{"formula": "Sc11Ga20WO48 (scandium gallium tungsten oxide)", "sg": "F222", "case": "dysprosium substituting for gallium, in the growth that favours it most", "xc": "ML-r2SCAN with HSE06 band edges", "remark": "further charges may be stable", "formation energy with Fermi level in mid gap [eV]": 1.2}
{"formula": "Si0.87Al0.13OxNy glass (N/(N+O) = 0.3)", "xc": "ML-r2SCAN", "remark": "a learned potential made the glass", "static dielectric constant": 5.6}
{"formula": "Ga0.875In0.125As/indium arsenide heterojunction (substrate: InP(001))", "xc": "ML-HSE06 + SOC", "remark": "this method failed a lab check", "electron barrier from the first layer into the second [eV]": -0.3}
{"formula": "bcc Tl", "case": "(110) slab", "xc": "ML-r2SCAN", "work function [eV]": 3.6}